# Properties predicted by machine learning

formula & symmetry & case & method & result \\
\hline
Ga$_{2}$SiS & I$\bar{4}$2d, no. 122 & - & ML-r2SCAN meta-GGA & direction-averaged phonon thermal conductivity of the isotopically pure crystal at 300 K from the Boltzmann transport equation with r2SCAN 12.9 W/m-K \\
GeRuTe & P2$_{1}$/c, no. 14 & 300 K & ML-r2SCAN meta-GGA & isotopically pure κ$_{ph}$ 16.0 W/m-K \\
yttrium holmium thallium selenide YHo$_{3}$Tl$_{4}$Se$_{8}$ & R$\bar{3}$m, no. 166 & - & ML-r2SCAN+rVV10 & direction-averaged phonon thermal conductivity of the isotopically pure crystal at 300 K from the Boltzmann transport equation with r2SCAN 1.08 W/m-K \\
ordered Mo$_{0.25}$W$_{0.75}$Se$_{2}$ & Cmc2$_{1}$, no. 36 & 300 K & ML-r2SCAN+rVV10 & isotopically pure κ$_{ph}$ 30.2 W/m-K \\
Si$_{15}$As$_{11}$ & P2/m, no. 10 & 300 K & ML-r2SCAN meta-GGA & isotopically pure κ$_{ph}$ 23.6 W/m-K \\
AgGa$_{4}$Li$_{2}$NaTe$_{8}$ & I$\bar{4}$2m, no. 121 & temperature: 300 & ML-r2SCAN+rVV10 & direction-averaged phonon thermal conductivity of the isotopically pure crystal at 300 K from the Boltzmann transport equation with r2SCAN 1.64 W/m-K \\
MgNb6O16 & Cm & at 300 K & ML-r2SCAN meta-GGA & isotopically pure κ$_{ph}$ 3.8 W/m-K \\
sodium tantalum oxide Na$_{5}$TaO$_{5}$ & C2/c, no. 15 & 300 K & ML-r2SCAN meta-GGA & isotopically pure κ$_{ph}$ 3.06 W/m-K \\
strontium beryllium aluminum sulfide Sr$_{9}$Be$_{2}$Al$_{6}$S$_{20}$ & I$\bar{4}$, no. 82 & 300 K & ML-r2SCAN+rVV10 & isotopically pure κ$_{ph}$ 0.82 W/m-K \\
Al$_{2}$BaTe$_{2}$Se$_{2}$ & Cccm, no. 66 & temperature: 300 & ML-r2SCAN meta-GGA & direction-averaged phonon thermal conductivity of the isotopically pure crystal at 300 K from the Boltzmann transport equation with r2SCAN 1.41 W/m-K \\
K2MnP2O7 & R-3 & at 300 K & ML-r2SCAN+U & isotopically pure κ$_{ph}$ 1.44 W/m-K \\
KCaCl$_{3}$ (potassium calcium chloride) & Pnma, no. 62 & 300 K & ML-r2SCAN+rVV10 & isotopically pure κ$_{ph}$ 0.77 W/m-K \\
YN (yttrium nitride) & Fm$\bar{3}$m, no. 225 & - & ML-r2SCAN meta-GGA & direction-averaged phonon thermal conductivity of the isotopically pure crystal at 300 K from the Boltzmann transport equation with r2SCAN 21.2 W/m-K \\
samarium indium gallium oxide Sm$_{3}$InGa$_{2}$O$_{9}$ & R$\bar{3}$c, no. 167 & 300 K & ML-r2SCAN meta-GGA & isotopically pure κ$_{ph}$ 2.10 W/m-K \\
K9Ga25As20 & P-43m & at 300 K & ML-r2SCAN+rVV10 & isotopically pure κ$_{ph}$ 2.61 W/m-K \\
Sc$_{2}$Sr$_{3}$O$_{5}$Te & P4/mmm, no. 123 & 300 K & ML-r2SCAN meta-GGA & isotopically pure κ$_{ph}$ 3.6 W/m-K \\
Mg$_{2}$SbN$_{3}$ & Cmc2$_{1}$, no. 36 & - & ML-r2SCAN meta-GGA & direction-averaged phonon thermal conductivity of the isotopically pure crystal at 300 K from the Boltzmann transport equation with r2SCAN 43 W/m-K \\
calcium iron niobium oxide Ca$_{2}$FeNbO$_{6}$ & P1, no. 1 & 300 K & ML-r2SCAN meta-GGA & isotopically pure κ$_{ph}$ 4.0 W/m-K \\
NbFeGeO$_{6}$ & P4$_{2}$nm, no. 102 & 300 K & ML-r2SCAN+U & isotopically pure κ$_{ph}$ 9.5 W/m-K \\
Sr3GaS4Cl & P21/m & at 300 K & ML-r2SCAN+rVV10 & isotopically pure κ$_{ph}$ 0.86 W/m-K \\
Mg3ZnO4 & Pmmm & at 300 K & ML-r2SCAN meta-GGA & isotopically pure κ$_{ph}$ 19.9 W/m-K \\
Ga11O15N & P1 & - & ML-r2SCAN meta-GGA & direction-averaged phonon thermal conductivity of the isotopically pure crystal at 300 K from the Boltzmann transport equation with r2SCAN 11.7 W/m-K \\
U$_{3}$La$_{6}$Na$_{9}$GeS$_{19}$ & C2/m, no. 12 & 300 K & ML-r2SCAN meta-GGA & isotopically pure κ$_{ph}$ 1.67 W/m-K \\
Al$_{3}$O$_{4}$F & P2$_{1}$/c, no. 14 & 300 K & ML-r2SCAN meta-GGA & isotopically pure κ$_{ph}$ 15.4 W/m-K \\